A fitted model's guesses for real and hypothetical materials (not simulated directly):

Crystal	Symmetry	Method	Result
La2PbF3	C2/m	ML-r2SCAN shifted to the HSE06 gap+SOC	α_dir(589 nm) 33 per μm
In₃Ru₂Y₂	P2/m	ML-DFT (r2SCAN)	lowest plasmon energy ħω_pl 13 eV
Cs2HfF6	Fm-3m	ML-hybrid DFT (HSE06)	refraction index 1.42
ScHO	F4̄3m	ML-DFT (r2SCAN)	position of the strongest infrared absorption band 817 1/cm